These calculated values have been blurred a little, so none is exact

Formula & Symmetry & System & Method & Remark & Result \\
\hline
gallium nitride (GaN) & - & Fe$_{Ga}$–Be$_{Ga}$ pair & approximate HSE06 & - & (-1/-2) defect level above the top of the valence band 2.96 eV \\
zinc oxide (ZnO) & - & Na$_{Zn}$–Cu$_{Zn}$ pair & approximate HSE06 & a level of Na_Zn may be missing & binding energy (Cu$_{Zn}^{+1}$ + Na$_{Zn}^{-1}$ → (Cu$_{Zn}$-Na$_{Zn}$)$^{0}$, > 0 is attractive) 0.7 eV \\
monoclinic gallium oxide & - & V$_{O}$–Be$_{Ga}$ pair & approximate HSE06 & - & binding energy (neutral defects, > 0 is attractive) 1.98 eV \\
monoclinic zirconia & P2$_{1}$/c & Sr$_{Zr}$–Sr$_{Zr}$ pair & approximate HSE06 & the host may rearrange around Sr_Zr–Sr_Zr(0); the host may rearrange around Sr_Zr(0) & binding energy (neutral defects, > 0 is attractive) 2 eV \\
HfSiO4 & I41/amd & F on O's site next to P on Si's site & approximate HSE06 & - & binding energy (F$_{O}^{+1}$ + P$_{Si}^{+1}$ → (F$_{O}$-P$_{Si}$)$^{+2}$, > 0 is attractive) -1.27 eV \\
corundum alumina & R$\bar{3}$c & diffusion of interstitial potassium, 1+ charge state & approximate r²SCAN & - & migration barrier within the (0 0 1) plane 2.93 eV \\
2H-molybdenum disulfide & P6$_{3}$/mmc & Ti$_{Mo}$–Se$_{S}$ pair & approximate HSE06 & - & binding energy (Se$_{S}^{0}$ + Ti$_{Mo}^{0}$ → (Se$_{S}$-Ti$_{Mo}$)$^{0}$, > 0 is attractive) -0.01 eV \\
tetragonal zirconium silicate (ZrSiO$_{4}$) & I4$_{1}$/amd & F$_{O}$–F$_{O}$ pair & approximate HSE06 & F_O–F_O(0) has rearranged away from the named sites; the host may rearrange around F_O–F_O(0); the host may rearrange around F_O(-1) & binding energy (F$_{O}^{-1}$ + F$_{O}^{+1}$ → (F$_{O}$-F$_{O}$)$^{0}$, > 0 is attractive) 0.84 eV \\
magnesium oxide (MgO) & - & V$_{Mg}$–Li$_{Mg}$ pair & approximate HSE06 & - & binding energy (Li$_{Mg}^{0}$ + V$_{Mg}^{0}$ → (Li$_{Mg}$-V$_{Mg}$)$^{0}$, > 0 is attractive) 1.02 eV \\
germanium (Ge) & - & In$_{Ge}$–B$_{Ge}$ pair & approximate HSE06 & - & binding energy (neutral defects, > 0 is attractive) -0.77 eV \\
hexagonal lanthanum oxide & P$\bar{3}$m1 & V$_{La}$–Sr$_{La}$ pair & approximate HSE06 & the host may rearrange around Sr_La–v_La(-2) & (-2/-4) defect level above the top of the valence band 1.72 eV \\
α-quartz SiO2 & P3221 & Al on Si's site next to interstitial F & approximate HSE06 & Al_Si–F_i can rearrange into a lower defect; F_i(+1) can rearrange into a lower defect; F_i can rearrange into a lower defect & binding energy (Al$_{Si}^{0}$ + F$_{i}^{+1}$ → (Al$_{Si}$-F$_{i}$)$^{+1}$, > 0 is attractive) 1.04 eV \\